Surrogate-model predictions

Within ML-HSE06 hybrid DFT, a V_O-Mn_i pair in fluorite cerium(IV) oxide (remark: shallow levels aren't counted) is found to have a (2+/3+) triple donor level above the valence band of 2.34 eV.

Within ML-estimated HSE06 hybrid DFT, a Zn_Al-Cl_i pair in aluminium nitride (remark: shallow levels aren't counted) is found to have a (0/+) donor level above the valence band of 0.34 eV.

A S-for-O substitution complexed with a vanadium interstitial in orthorhombic hafnium dioxide in Pca21, no. 29 was studied in ML-predicted HSE06 hybrid DFT (remark: shallow levels aren't counted), where its (−/0) acceptor level above the valence band equals 4.78 eV.

A F_i-Li_i pair in corundum (aluminium oxide) was studied in ML-estimated HSE06 hybrid DFT (remark: shallow levels aren't counted), where its (+/2+) double donor level above the valence band equals 0.37 eV.

Within surrogate HSE06 hybrid DFT, Sc on Si's site next to interstitial Na in α-quartz SiO2 in P3221 (remark: shallow levels aren't counted) is found to have a (0/+) donor level above the valence band of 0.67 eV.

A Ga_O-Na_Al pair in rhombohedral perovskite lanthanum aluminum oxide was studied in estimated HSE06 hybrid DFT (remark: shallow levels aren't counted), where its (+/3+) transition level above the valence band equals 2.52 eV.

Within ML-estimated HSE06 hybrid DFT, a W_Ga-H_i pair in gallium(III) nitride (remark: shallow levels aren't counted) is found to have a (2+/3+) triple donor level above the valence band of 0.87 eV.

Within ML-predicted HSE06 hybrid DFT, an As_Hf-C_Zr pair in monoclinic ordered Hf0.5Zr0.5O2 in Pc, no. 7 (long-range-ordered alloy) (remark: shallow levels aren't counted) is found to have a (5−/3−) transition level above the valence band of 4.99 eV.

A Ba_Zr-Cu_i pair in monoclinic zirconium oxide was studied in surrogate HSE06 hybrid DFT (remark: shallow levels aren't counted), where its (+/2+) double donor level above the valence band equals 1.14 eV.

A B_La-Ca_La pair in A-type lanthanum(III) oxide was studied in ML-estimated HSE06 hybrid DFT (remark: shallow levels aren't counted), where its (3−/−) transition level above the valence band equals 4.74 eV.

An Y_B-H_i pair in h-boron nitride was studied in ML-estimated HSE06 hybrid DFT (remark: shallow levels aren't counted), where its (−/+) transition level above the valence band equals 3.45 eV.

Within ML-HSE06 hybrid DFT, B on Si's site next to F on C's site in 4H-SiC in P63mc (remark: shallow levels aren't counted) is found to have a (0/+) donor level above the valence band of 1.9 eV.